Learned estimates of DFT results (not simulated directly):

We ran ML-r2SCAN on Zn2Ni2In [P4/mbm] and found that its imaginary part of the interband dielectric function at 0.5 eV is 42.8.